Machine-learning estimates for real and hypothetical materials:

Calculations on intermetallic Ir2Pt3In (#123) with ML-r2SCAN+rVV10 yield a bulk modulus B of 265 GPa. With ML-r2SCAN with HSE06 band edges, we obtain for a Se-for-Sb substitution (Se_{Sb}) in CsSbP2O8 (#147) (remark: further charges may be stable) a (0/−) thermodynamic transition level above the valence band edge of 2.68 eV. With ML-r2SCAN+U and HSE06, we obtain for MnNaOF2 (#63) a high-frequency dielectric constant of 2.67. Calculations on LaIr5 on InP(001) with ML-r²SCAN yield a γ_int of -0.88 J/m^2. Calculations on the (10-11) face of ScAl3O6 (scandium aluminum oxide) (#148) (from the bulk band edges) with ML-r²SCAN yield a VBM depth below vacuum of 7.17 eV. With ML-r²SCAN, we obtain for the (122) face of intermetallic Rh2ZrGa (#62) an electron work function of 4.21 eV. With ML-r²SCAN, we obtain for LaCu2SbSe2O2 (P1) a static dielectric constant κ of 32.4. With ML-HSE06 + SOC, we obtain for the InAs1−xPx (x = 0.6875)/Cd0.0625Mg0.9375Se0.9375Te0.0625 heterojunction grown on ZnTe(001) (remark: this method failed a lab check) an Ev(InAs0.3125P0.6875) - Ev(Cd0.0625Mg0.9375Se0.9375Te0.0625) of 1.17 eV.